ML-r²SCAN gives Fr4CsK4RbAu10 in I4/m a bulk modulus of 14.0 GPa.
ML-r²SCAN predicts that Hf2AlC in P-3m1, No. 164 has a bulk modulus of 140 GPa.